Machine-learning estimates, not calculations

crystal & functional & remark & result \\
\hline
Ni$_3$C(10-14) [R-3c] covered by NdHg(110) [Pm-3m] & ML-estimated r2SCAN+rVV10 & - & interface separation energy 3.25 J/m² \\
Au(111) [Fm-3m] covered by FePt(100) [P4/mmm] & ML-estimated r2SCAN+rVV10 & - & interface separation energy 3.21 J/m² \\
NaNO$_3$(0001) [R-3c] covered by C(0001) [P6$_3$/mmc] & ML-estimated r2SCAN+rVV10 & this method failed a lab check: work of separation & interface separation energy 0.22 J/m² \\
P6/mmm La10Si8O3(10-10) on Fd-3m YIr2(111) & ML-estimated r2SCAN+rVV10 & - & interface separation energy 3.2 J/m² \\
Ni$_3$B(011) [Pnma] covered by Ta$_2$N(10-10) [P-31m] & ML-estimated r2SCAN+rVV10 & - & interface separation energy 4.54 J/m² \\
AgSbF$_6$(100) [Ia-3] covered by CaO(100) [Fm-3m] & ML-estimated r2SCAN+rVV10 & - & interface separation energy 1.04 J/m² \\
MoO$_2$(001) [P4$_2$/mnm] covered by SrPd$_2$(100) [Fd-3m] & ML-estimated r2SCAN+rVV10 & - & interface separation energy 1.9 J/m² \\
P6/mmm TiB2(10-12) on I-42d SiO2(001) & ML-estimated r2SCAN+rVV10 & this method failed a lab check: work of separation & interface separation energy 2.52 J/m² \\
LaRu$_2$(111) [Fd-3m] covered by TiIr$_3$(110) [Pm-3m] & ML-estimated r2SCAN+rVV10 & - & interface separation energy 3.8 J/m² \\
NbP(001) [I4$_1$md] covered by Cr(100) [Im-3m] & ML-estimated r2SCAN+rVV10 & - & interface separation energy 3.56 J/m² \\
Ga(010) on TaB(101) (CrB structure) & ML-estimated r2SCAN+rVV10 & this method has passed no lab check, and failed one on pairs that react & work of interfacial separation per unit area 2.85 J/m² \\
Ca(001) in contact with rock salt-structured TiC(110) & ML-estimated r2SCAN+rVV10 & this method has passed no lab check, and failed one on pairs that react & work of interfacial separation per unit area 2.75 J/m² \\
LaGaO$_3$(001) [Pnma] covered by MgAl$_2$O$_4$(110) [Fd-3m] & ML-estimated r2SCAN+rVV10 & - & interface separation energy 2.85 J/m² \\
BiOI(001) [P4/nmm] covered by ErAs(100) [Fm-3m] & ML-estimated r2SCAN+rVV10 & this method failed a lab check: work of separation & interface separation energy 0.49 J/m² \\
CaZn$_2$As$_2$(0001) [P-3m1] covered by FeRh(100) [Pm-3m] & ML-estimated r2SCAN+rVV10 & this method failed a lab check: work of separation & interface separation energy 2.2 J/m² \\
Pa-3 PdAs2(111) on R-3m PtCoO2(0001) & ML-estimated r2SCAN+rVV10 & - & interface separation energy 4.36 J/m² \\